monoclinic Ir2 O6 Ra3 S12 Te4 (space group P2_1/c) / ML-r²SCAN / average linear thermal expansivity at room temperature 13.8 ×10⁻⁶ K⁻¹
interface between CaSi and GaN (000-1) / ML-r²SCAN with HSE06 band edges (remark: this method failed a lab check) / n-type barrier height 1.20 eV